monoclinic Tl3Bi2CrS6 (space group C2/m, monoclinic) by ML-r2SCAN+rVV10 → saturation magnetic polarisation Js 0.01 T
tetragonal Na2MnF4 (space group I4/mmm, tetragonal) by ML-r2SCAN+U → bulk modulus B 57 GPa
hexagonal Sm(0001) on a monoclinic Ba2ZnO3(010) substrate by ML-r2SCAN+rVV10 with HSE06 band edges (remark: this method failed a lab check; 4f levels left out) → p-type Schottky barrier height 3.5 eV
Pr24CoNi7Te8 (space group P-1) by ML-DFT (r2SCAN) → Poisson ratio 0.29
monoclinic Cs2RuPbBr4Cl4 (space group Pc, monoclinic) by ML-r2SCAN+rVV10 shifted to the HSE06 gap → V-number 9
cubic Zn3H3MnNaO6 (space group P2_13, cubic) by ML-r2SCAN+U+rVV10 and HSE06 → ωLO,max 3008 1/cm
Ge2VO6 (space group P42/mnm) by ML-r2SCAN+U → lattice vibrational free energy at 298 K 65 meV/atom
cubic Mg4SnSb3 (space group Pm-3m, cubic) by ML-DFT (r2SCAN) → reflectivity for light of wavelength 633 nm 38 %